ML estimates for possibly hypothetical materials.

compound  space group  method  result
Ca$_3$BeO$_4$  I$\bar{4}$2m  ML-hybrid DFT (HSE06)  electronic permittivity 2.99
MgAl$_4$As$_4$Se  R3m  ML-DFT (r2SCAN)  electronic permittivity 7.27
Ca$_2$SiSe$_2$O$_2$  P2$_1$/c  ML-r²SCAN and r²SCAN+rVV10  electronic permittivity 4.41
AgHg$_2$GaS$_4$  I$\bar{4}$2m  ML-hybrid DFT (HSE06)  electronic permittivity 6.87
CaGeSeO$_6$  P$\bar{6}$c2  ML-DFT (r2SCAN)  electronic permittivity by r2SCAN 3.41
Si$_{11}$As$_7$  P2/m  ML-DFT (r2SCAN)  electronic permittivity by r2SCAN 8.9
Pa$_2$N$_3$H  C2/m  ML-hybrid DFT (HSE06)  electronic permittivity 8.4
Cu$_2$MgO$_4$  I4$_1$/a  ML-hybrid DFT (HSE06)  electronic permittivity 7.12
Cd$_2$GeO$_3$  C2/c  ML-hybrid DFT (HSE06)  electronic permittivity 4.85
Tl2TeO2  Cmc21  ML-hybrid DFT (HSE06)  electronic permittivity 6.86
Cs2YP2S7  C2  ML-DFT (r2SCAN)  electronic permittivity 4.02
BaF2  C2/c  ML-hybrid DFT (HSE06)  electronic permittivity 2.23
La$_2$S$_6$O$_{21}$  P$\bar{1}$  ML-DFT (r2SCAN)  electronic permittivity 2.58
Ca$_6$Hf$_4$Ti$_3$Sn$_3$O$_{23}$  P$\bar{1}$  ML-hybrid DFT (HSE06)  electronic permittivity 4.50
barium yttrium oxide  Fd$\bar{3}$m  ML-hybrid DFT (HSE06)  electronic permittivity 3.44
LiCuZrSe$_3$  P2$_1$/m  ML-r²SCANh  electronic permittivity 8.1
In$_2$GeSe$_2$  Pnma  ML-r²SCAN and r²SCAN+rVV10  electronic permittivity 11.6
RbCu$_7$Ga$_8$O$_{16}$  P1  ML-DFT (r2SCAN)  electronic permittivity by r2SCAN 4.76
RbBa4Al2B8O18Cl3  P42nm  ML-DFT (r2SCAN)  electronic permittivity by r2SCAN 2.72
NaAlO2  Pna21  ML-DFT (r2SCAN)  electronic permittivity 2.49
TlFe(SeO4)F·2H2O  P21/m  ML-hybrid DFT (HSE06)  electronic permittivity 2.87
CsGaF$_6$  Pnma  ML-hybrid DFT (HSE06)  electronic permittivity 2.05
Ca$_2$AuAs  I4/m  ML-DFT (r2SCAN)  electronic permittivity by r2SCAN 18.4
Rb$_2$TeSe$_2$  Cmc2$_1$  ML-hybrid DFT (HSE06)  electronic permittivity 5.83